BaSr3O4 (Cmmm), Fe on Sr's site
functional: ML-HSE06
remark: further charges may be stable
(0/+) donor level above the valence band: 2.12 eV

hexagonal ThPtSi (P-6m2)
functional: ML-PBEsol
predicted energy band gap: 0.00 eV

amorphous SiO2/HfO2 with an oxide layer of 50% Ba and 50% La
functional: ML-r2SCAN
remark: a learned potential made the glass; this method failed a lab check; the HfO2 is largely crystalline
threshold voltage shift: -1.063 V

hexagonal Ti6MoBi2 (P-62m)
functional: ML-r2SCAN
plasma energy: 1.56 eV